In contrast, Dy3Fe5S12 has an ML-estimated thermal conductivity λ of 2.0 W m⁻¹ K⁻¹.
Students should remember that Ru2Ni(PO5)2 has an ML-estimated thermal conductivity of 14.7 W/(m K).
SrYFeCuO5 has an ML-estimated thermal conductivity of 3.48 W/(m K).
Hi all, just a reminder that the ML-estimated coefficient of thermal conductivity of Zn0.69Mg0.31Se is 3.63 W/(m K).